Machine-learning estimates for possibly hypothetical materials (not simulated directly)

Within ML-r2SCAN, Ag$_2$TiO$_3$ [#19] is found to have a hole polaron binding of 131 meV. Within ML-r2SCAN, YTaFe$_3$Hg$_3$ [#123] is found to have a permittivity at 633 nm (ε1) of -0.8.